Wherever a method is named below, the value is a machine-learned estimate of what it would give, not a calculation or measurement. Some random noise has been added.

Within the surrogate HSE06 approximation, the pairing energy for neutral defects (> 0 is attractive) for the Bi-Cu pair (Bi_Ge–Cu_Ge) in diamond-cubic Ge takes the value 1.4 eV.
The Eb (positive means attraction) for neutral pair from neutral constituents that surrogate HSE06 assigns to a substitutional Co impurity next to a substitutional Ca impurity in Ge is about 1.4 eV.
Surrogate HSE06 complex binding energy (positive if bound) for neutral defects for Hf in an interstitial position neighboring Ba on the Si site in zincblende Si0.5Ge0.5 (F-43m, No. 216, an ordered alloy): 2.6 eV.
Note that the surrogate HSE06 neutral-interstitial binding energy for a single Ta interstitial held at the vacancy-centred CV cluster in diamond cubic Si (Fd-3m, cubic) is 4.4 eV.
Within the surrogate HSE06 approximation, the binding energy Eb (neutral pair from neutral constituents, energy released on pairing) for Mg on Ge's site next to interstitial Mn in diamond-cubic Ge (Fd-3m) takes the value 1.7 eV.
Here the binding energy (positive if they attract) (between neutral defects) for silicon-site phosphorus adjacent to silicon-site silver in zinc-blende Si₀.₅Ge₀.₅ (alloy in an ordered configuration) is given by surrogate HSE06 as about 1.2 eV.
Surrogate HSE06 vacancy-dopant cluster binding energy (amount by which the neutral cluster lies below all its isolated neutral parts) for a monovacancy with two Ge and one P substituted in its first shell in diamond cubic silicon (Fd-3m, #227): 2.36 eV.
The short answer is that the surrogate HSE06 association energy for neutral pair from neutral constituents (positive if bound) for interstitial Cu next to interstitial Zn in diamond cubic Si (Fd-3m) is 0.6 eV.
For an extra Co atom between lattice sites added to a cluster of one As substituted next to a vacancy in diamond-cubic Ge (Fd3̄m), surrogate HSE06 gives the capture energy (drop in energy on adding one neutral interstitial to the neutral cluster) as 3.93 eV.
Surrogate HSE06 puts the binding energy E_b for neutral defects (> 0 is attractive) for substitutional ruthenium next to substitutional palladium in germanium at about -0.1 eV.
With surrogate HSE06, the pairing energy for neutral pair from neutral constituents (positive = bound) for Pd on Si's site next to Ta on Si's site in diamond cubic Si (Fd-3m) is 2.0 eV.
